Machine-learning estimates, not calculations

With ML-predicted r²SCAN+rVV10, we obtain for Fe2B(001) [I4/mcm] on a LaPb3(100) [Pm-3m] substrate a work of interfacial separation of 2.48 J/m².

With ML-predicted r²SCAN+rVV10, we obtain for Pd(111) [Fm-3m] on an YZn(110) [Pm-3m] substrate a work of interfacial separation of 4.25 J/m².

Calculations on YSb(100) [Fm-3m] on a SiC(110) [F-43m] substrate with ML-predicted r²SCAN+rVV10 (remark: this method failed a lab check: work of separation) yield a work of interfacial separation of 1.94 J/m².

Calculations on Fm-3m ZrO2(111) on P63/mmc LiO(0001) with ML-predicted r²SCAN+rVV10 yield a work of interfacial separation of 0.72 J/m².

With ML-predicted r²SCAN+rVV10, we obtain for Ca3VN3(001) [Cmcm] on a NaNO3(0001) [R-3c] substrate a work of interfacial separation of 1.36 J/m².

With ML-predicted r²SCAN+rVV10, we obtain for Nb5B6(010) [Cmmm] on a CaTi2O4(010) [Cmcm] substrate a work of interfacial separation of 3.91 J/m².

Calculations on Dy(10-11) [P6_3/mmc] on a Tl(10-11) [P6_3/mmc] substrate with ML-predicted r²SCAN+rVV10 yield a work of interfacial separation of 1.95 J/m².

Calculations on P6/mmm NbB2(11-20) on I4/mcm Mo5Ge3(101) with ML-predicted r²SCAN+rVV10 yield a work of interfacial separation of 4 J/m².

With ML-predicted r²SCAN+rVV10, we obtain for HfZrO4(102) [P2_1] [ferroelectric hafnia (210)] on a MgGeN2(010) [Pna2_1] substrate a work of interfacial separation of 1.87 J/m².

Calculations on VP(10-10) [P6_3/mmc] on a Cr(100) [Im-3m] substrate with ML-predicted r²SCAN+rVV10 yield a work of interfacial separation of 3.5 J/m².

Calculations on I4mm Pb2ZrTiO6(100) [perovskite (110)] on R-3m NaInS2(10-14) with ML-predicted r²SCAN+rVV10 yield a work of interfacial separation of 0.76 J/m².

Calculations on the interface between Cu(001) and rutile-structured GeO2(110) with ML-predicted r²SCAN+rVV10 (remark: this method failed a lab check: a work of adhesion's change between two substrates) yield a work of separation (WoS) of 1.48 J/m².

With ML-predicted r²SCAN+rVV10, we obtain for Hf2Si(101) [I4/mcm] on a BaAl2Te4(100) [P4/nbm] substrate (remark: this method failed a lab check: work of separation) a work of interfacial separation of 1.51 J/m².

Calculations on Co(110) [Fm-3m] on a TiAlN2(110) [P4/mmm] [rock salt (100)] substrate with ML-predicted r²SCAN+rVV10 yield a work of interfacial separation of 2.58 J/m².

Calculations on ZrGe(010) [Pnma] on a BaO(100) [Fm-3m] substrate with ML-predicted r²SCAN+rVV10 (remark: this method failed a lab check: work of separation) yield a work of interfacial separation of 0.99 J/m².

Calculations on Pm-3m NbIr3(110) on P21/c MoO2(10-1) with ML-predicted r²SCAN+rVV10 yield a work of interfacial separation of 2.82 J/m².

Calculations on TaIr3(100) [Pm-3m] on a LaCuO3(01-12) [R-3c] substrate with ML-predicted r²SCAN+rVV10 yield a work of interfacial separation of 5.94 J/m².

With ML-predicted r²SCAN+rVV10, we obtain for Mg3NF3(100) [Pm-3m] on a KF(100) [Fm-3m] substrate a work of interfacial separation of 0.75 J/m².

With ML-predicted r²SCAN+rVV10, we obtain for Pna21 MgGeN2(100) on I41/a BaAu2O4(100) a work of interfacial separation of 2.41 J/m².

Calculations on Al(100) [Fm-3m] on a Po(100) [Pm-3m] substrate with ML-predicted r²SCAN+rVV10 yield a work of interfacial separation of 0.83 J/m².

Calculations on Hf2Te(001) [C2/m] on a NbO(100) [Pm-3m] substrate with ML-predicted r²SCAN+rVV10 yield a work of interfacial separation of 1.92 J/m².

Calculations on Fm-3m Al(110) on Pm-3m FeNi3(110) with ML-predicted r²SCAN+rVV10 yield a work of interfacial separation of 4.42 J/m².

Calculations on Si(110) [Fd-3m] on a LaGaO3(100) [Pnma] substrate with ML-predicted r²SCAN+rVV10 yield a work of interfacial separation of 2.02 J/m².

With ML-predicted r²SCAN+rVV10, we obtain for Co(0001) [P6_3/mmc] on a Sr4As2O(001) [I4/mmm] substrate (remark: this method failed a lab check: work of separation) a work of interfacial separation of 1.15 J/m².